Estimates, from a fitted model

ML-estimated average volume per atom [Å³]:
NiH8S2N6O2 is 10.2
NaC₄NO₈ is 12.3
LaAl₂Se₂ (I4/mmm) is 24
Rb7Cl3Br2F2IN3 is 30
Cd₂H₁₀Ru₂CBr₂O₁₁ is 11.3
Ba₂PClO₄ is 18.3
In6FeH6S2N4 (P212121) is 15.3
S₁₁Te₆Br₂ is 27
TiBCr is 11.0
Ca₇GeAu₃BrO₁₃ is 14.5
Ba₃Ca₀.₀₁Sr₀.₉₉Y₂Sb₂O₁₂ (R3) is 14.9
KHoS2O8 (Pbcn) is 13.6
RbYF4 is 16.7
BaGdNa₃SO₇ is 14.5
GaC₃PH₈Cl₃ (P2₁/c) is 14.4
Sr₂Ca₄Ge₃ is 30
CrMo₂H₄NO₈ is 11.7
EuBiOF is 20
GaNO₃ is 12.0
Ge₂Br₅N is 31
KHGe₃O₂ is 18.4
Pr₀.₉₅La₀.₀₅ is 35
K₀.₄Na₀.₆H₂C₂SO₄F₃ is 12.7
Y₂.₉₅Sc₀.₀₅Bi₅S₁₂ is 24